These calculated values have been blurred a little, so none is exact

Q: What does approximate HSE06 give for the V_C-V_C pair in 4H-SiC?
A: The binding energy (positive if they attract) (v_C(-1) + v_C(-1) → v_C–v_C(-2)) is 2.07 eV.

Q: What does approximate HSE06 give for a complex of P on the N sublattice and a single N vacancy at nearest-neighbour separation in wurtzite GaN in P63mc?
A: The binding energy of the pair in charge state +1 is 0.43 eV.

Task: estimate the approximate HSE06 result for the N_Se-P_Se pair in 2H-WSe2 in P63/mmc.
Answer: 0/-1 level relative to the VBM 0.69 eV

Task: estimate the approximate HSE06 result for a complex of a single Ga vacancy and an interstitial Li atom at nearest-neighbour separation in cubic GaAs (remark: the atom fills the vacancy; v_Ga can rearrange into a lower defect).
Answer: neutral-state association energy 1.88 eV